{"formula": "La2NaInN", "sg": "P4/mmm", "xc": "ML-r²SCAN", "rigidity modulus [GPa]": 33.4}